Surrogate-model predictions

{"compound": "diamond cubic Si", "space_group": "Fd-3m", "system": "interstitial Mn paired with an extra, interstitial Si atom", "method": "surrogate HSE06", "reaction energy gain for Mn_i(0) + Si_i(-1) → Mn_i–Si_i(-1) [eV]": 2.33}
{"compound": "rutile (TiO2)", "system": "interstitial Cu and the Ga_Ti substitutional defect side by side", "method": "ML-estimated HSE06", "binding energy (positive if they attract) (Ga_Ti(+1) + Cu_i(+2) → Ga_Ti–Cu_i(+3)) [eV]": 0.36}
{"compound": "β-Ga2O3", "system": "first-neighbour pair formed by the Ga_i defect and one Nb atom in place of a host Ga atom", "method": "surrogate HSE06", "binding energy of the +5 complex [eV]": -1.58}
{"compound": "monoclinic ZrO2", "system": "Nb-on-Zr substitution and W on the Zr sublattice on neighbouring sites", "method": "surrogate HSE06", "E_B (neutral) [eV]": 0.09}
{"compound": "alpha-quartz SiO2", "space_group": "P3221", "system": "C_i-Na_i complex", "method": "estimated HSE06", "binding energy (positive if they attract) (C_i(+2) + Na_i(+1) → C_i–Na_i(+3)) [eV]": -1.62}
{"compound": "HfZrO4", "space_group": "Pc", "system": "C on Hf's site next to F on O's site, an ordered alloy", "method": "estimated HSE06", "charge-conserving binding energy for C_Hf(-4) + F_O(+1) → C_Hf–F_O(-3) [eV]": 1.53}
{"compound": "α-Al2O3", "system": "tin in place of one aluminum atom next to a chlorine interstitial", "method": "ML-estimated HSE06", "energy lowering upon pairing, Sn_Al(-1) + Cl_i(-1) → Sn_Al–Cl_i(-2) [eV]": 0.44}
{"compound": "rutile SnO2", "space_group": "P42/mnm", "system": "1NN complex of the H_i defect with Cd at a site normally held by Sn", "method": "ML-predicted HSE06", "binding energy, neutral complex from neutral partners [eV]": 2.98}
{"compound": "tungstenite (WS2)", "space_group": "P63/mmc", "system": "complex of an extra F atom between lattice sites and a single Se atom replacing S at nearest-neighbour separation", "method": "ML-HSE06", "charge-conserving binding energy for Se_S(0) + F_i(-1) → Se_S–F_i(-1) [eV]": -0.06}
{"compound": "zinc-blende GaAs", "space_group": "F-43m", "system": "Mo occupying one Ga site with Mo on the Ga sublattice as its nearest neighbour", "method": "estimated HSE06", "binding energy of the pair in charge state +1 [eV]": 0.32}
{"compound": "4H-SiC", "system": "B atom occupying a C site paired with a Ni_i interstitial", "method": "ML-predicted HSE06", "E_B (neutral) [eV]": 1.75}
{"compound": "wurtzite AlN", "system": "Cl_N-Hf_Al complex", "method": "ML-predicted HSE06", "complex binding energy for total charge +3 [eV]": -1.23}
{"compound": "CuAu-I ordered InGaAs2", "space_group": "P-4m2", "system": "zinc atom occupying an indium site beside beryllium in place of one gallium atom, an ordered alloy", "method": "surrogate HSE06", "complex binding energy for total charge -2 [eV]": -0.33}
{"compound": "zinc-blende InP", "system": "first-neighbour pair formed by Se on the P sublattice and the Ti_In substitutional defect", "method": "ML-HSE06", "binding energy evaluated at the conduction band's bottom [eV]": 0.11}
{"compound": "germanium", "system": "Pt occupying one Ge site and Al occupying one Ge site side by side", "method": "ML-HSE06", "binding energy at E_F = the valence band's top [eV]": 0.6}
{"compound": "bixbyite In2O3", "system": "Fe atom at an interstitial site next to a H atom at an interstitial site", "method": "ML-estimated HSE06", "fixed-charge binding energy (q = +4) [eV]": -1}
{"compound": "monoclinic HfO2", "space_group": "P21/c", "system": "Sc at a Hf site beside a N atom occupying an O site", "method": "ML-estimated HSE06", "binding energy of the complex formed via N_O(+5) + Sc_Hf(0) → N_O–Sc_Hf(+5) [eV]": 1.49}
{"compound": "ceria (CeO2)", "space_group": "Fm-3m", "system": "first-neighbour pair formed by an interstitial Mn atom and one N atom in place of a host O atom", "method": "surrogate HSE06", "neutral binding energy [eV]": 2.01}
{"compound": "cubic Sc2O3", "space_group": "Ia-3", "system": "Be atom occupying a Sc site paired with Sn at a Sc site", "method": "estimated HSE06", "energy gain upon Be_Sc(+1) + Sn_Sc(+1) → Be_Sc–Sn_Sc(+2) [eV]": 0.09}
{"compound": "rutile GeO2", "system": "N_O-Li_i pair", "method": "ML-estimated HSE06", "binding energy with pair and constituents neutral [eV]": 2.21}
{"compound": "cubic BN", "system": "nearest-neighbour configuration of the Be_i defect and a single K interstitial", "method": "ML-predicted HSE06", "neutral binding energy [eV]": 0.83}
{"compound": "diamond", "system": "first-neighbour pair formed by the H_i defect and one Co atom in an interstitial position", "method": "ML-predicted HSE06", "fixed-charge binding energy (q = 0) [eV]": 2.73}
{"compound": "2H-MoS2", "space_group": "P63/mmc", "system": "single Ni interstitial with the In-on-Mo substitution as its nearest neighbour", "method": "estimated HSE06", "binding energy when E_F lies at the valence band's top [eV]": 0.73}